Machine-learning estimates, not calculations

Calculations on O hopping via vacancies in GaN in P63mc (wurtzite, on N's site, paired with a vacancy of N, charge 0) with estimated r2SCAN yield a long-range migration barrier of 4.19 eV. Calculations on diffusing Mn interstitials carrying total charge +1 in 4H-SiC with ML-predicted HSE06 yield an energy barrier for diffusion (excluding formation) of 2.95 eV. With ML-predicted r2SCAN, we obtain for mobile interstitial Ba [+2] in monoclinic ZrO2 a migration enthalpy of 2.1 eV. With ML-predicted HSE06, we obtain for In hopping via vacancies in HfO2 in Pca21 (polar orthorhombic, on Hf's site, paired with a vacancy of Hf, charge -5) a migration energy of 2.48 eV. With ML-predicted HSE06, we obtain for C on O moving with a neighbouring V_O in the 0 charge state in In2O3 (bixbyite) an activation energy for migration of 1.96 eV.